Estimates from a network trained on simulations (not simulated directly):

crystal  space group  system  method  result
LiTaTe3  Cmcm  -  ML-r2SCAN  predicted band gap 0.0 eV
bcc Ta  -  dilute In impurity  ML-r2SCAN  heat of solution from its element 0.1 eV
LaPO₄(010) (monazite type) covered by Os(0001)  -  -  ML-r2SCAN+rVV10 with HSE06 band edges  electron barrier 3.8 eV
Sc3In5O12  P4/mmm  -  ML-HSE06  predicted band gap 3.2 eV